- In0.3125Al0.6875As/In0.125Al0.875As0.625Sb0.375 on AlAs0.55Sb0.45(001): ML-HSE06 with spin–orbit coupling (remark: this method failed a lab check) VBM of In0.3125Al0.6875As relative to In0.125Al0.875As0.625Sb0.375 -0.3 eV
- CdS (000-1) covered by YIr2: ML-DFT (r2SCAN) interface energy -0.4 J/m^2
- Fe7Ga3In5Cr3Hf (P4/nmm): ML-DFT (r2SCAN) free-carrier plasma frequency 2.7 eV
- La2CuZnAl6 (P4mm): ML-DFT (r2SCAN) formation enthalpy -0.5 eV per atom
- Ca2B2O5 (dicalcium diborate) (P-1): ML-DFT (r2SCAN) effective mass of a hole (m*_h) 5 m₀
- SnAl2Pd3 (Cmcm): ML-DFT (r2SCAN) formation enthalpy -0.7 eV per atom
- melt-quenched amorphous Si-Sr-Al-Ca-O (cation ratio Si:Sr:Al:Ca = 75:11:9:5): ML-DFT (r2SCAN) (remark: a learned potential made the glass) ε_s 5.6
- W9Pt6ReFeHf (Cmmm): ML-DFT (r2SCAN) bulk modulus B 296 GPa
- IrFe3Y2 (R-3m): ML-DFT (r2SCAN) free-carrier plasma frequency 3.1 eV
- InH16C8O2Br2(0 1 0) surface (P-1), from the bulk band edges: ML-hybrid DFT (HSE06) valence band maximum below the vacuum level 6.3 eV
- ordered NiMo6Se3.2S4.8 (P1): ML-DFT (r2SCAN) estimated band gap E_g 0.0 eV
- GaIr2LaP (Amm2): ML-DFT (r2SCAN) estimated band gap E_g 0.0 eV